Machine-learning estimates, not calculations

Q: What does ML-HSE06 give for Se on Si's site next to interstitial F in diamond cubic Si (space group Fd-3m)?
A: The E_b (neutral defects, positive means attraction) is 1.52 eV.

Task: estimate the ML-estimated HSE06 result for P_{i} diffusion in zinc-blende ZnTe (space group F-43m) (1+ charge state).
Answer: migration barrier 0.67 eV